Learned estimates of DFT results for known or invented materials:

We ran ML-PBEsol on the (21-31) face of hexagonal Mg6Ca2Ge3 (P-62m, no. 189) and found that its surface energy is 0.8 J/m².